formula & space group & case & method & remark & result \\
\hline
Pd$_3$Pb$_3$Bi$_4$ intermetallic & I4/m, No. 87 & - & ML-r2SCAN & without LO-TO splitting & top zone-centre optical mode 148 cm^-1 \\
barium thallium copper carbide (Ba$_8$Tl$_{14}$Cu$_7$C$_2$) & C2, No. 5 & - & ML-r2SCAN & - & incompressibility 36 GPa \\
amorphous B0.6Ba0.4O1.11N0.12 on GaP & - & - & ML-r2SCAN with hybrid band edges & a learned potential made the glass; this method failed a lab check & conduction band step from the semiconductor to the insulator 1.7 eV \\
C$_9$H$_{12}$O$_3$S & P2$_1$, No. 4 & - & ML-r2SCAN+rVV10 & - & shear modulus 6 GPa \\
Hf$_6$OSi$_2$ & P$\bar{3}$1m, No. 162 & - & ML-r2SCAN & - & electrical resistivity at 300 K 55 μΩ cm \\
MnFeRh$_2$Al$_4$ intermetallic & R$\bar{3}$m, No. 166 & neutral vacancy on the manganese sublattice (V$_{\mathrm{Mn}}$), in the manganese-rich limit & ML-r2SCAN & - & formation enthalpy 0.1 eV \\
MgSi2Se5 & P-1 & - & ML-r2SCAN+rVV10 & - & incompressibility 23 GPa \\
Fm-3m SrF2(111) on Fm-3m HfO2(110) & - & - & ML-r2SCAN+rVV10 with HSE06 band edges & - & valence band step from the substrate to the film -3.3 eV \\
BaAg$_2$SnSeS$_3$ & P1, No. 1 & - & ML-r2SCAN+rVV10 & without LO-TO splitting & top zone-centre optical mode 353 cm^-1 \\
calcium hafnium sulfide (CaHf$_2$S$_4$) & Fd$\bar{3}$m, No. 227 & (100) surface plane & ML-r2SCAN & - & DFT-r2SCAN NH$_3$ adsorption energy -1.2 eV \\
Zn3Cd10Te12S & P63/m & - & ML-r2SCAN+rVV10 & - & m$_e$* 0.12 m₀ \\
AgGeBr$_5$ & C2/c, No. 15 & - & ML-HSE06 & - & ε$_∞$ 3.7 \\
magnesium cobalt zinc fluoride (MgCoZnF$_6$) & P4$_2$nm, No. 102 & - & ML-r2SCAN+U & - & effective mass (holes) 28 m₀ \\
diamond(111) with a MgAu overlayer & - & - & ML-r2SCAN & - & γ$_{int}$ 3.7 J/m2 \\
La$_3$Au$_2$Al$_2$BO$_{12}$ & I4$_1$/acd, No. 142 & - & ML-HSE06 & - & estimated bandgap 3.1 eV \\
barium strontium cadmium sulfide (Ba$_2$SrCdS$_4$) & P2$_1$/c, No. 14 & - & ML-r2SCAN+rVV10 & - & m$_e$* 0.5 m₀ \\